Machine-learning estimates for possibly hypothetical materials (not first-principles results)

orthorhombic CaPtSn2 (Cmcm) | ML-PBEsol + spin-orbit coupling | resistivity at 300 K: 23.2 μΩ cm
Ga(010)–β-NaFeO2-type MgSiN2(100) interface | ML-r²SCAN+rVV10 with HSE06 band edges | electron barrier: 2.96 eV
hexagonal Zr10Al9C16 (P6_3mc) | ML-r2SCAN meta-GGA | plasma frequency: 2.46 eV
SiO2-Al2O3-GeO2 glass (molar ratio 75:8.7:16.3) | ML-r²SCAN+rVV10 (remark: a learned potential made the glass) | Young's modulus: 66 GPa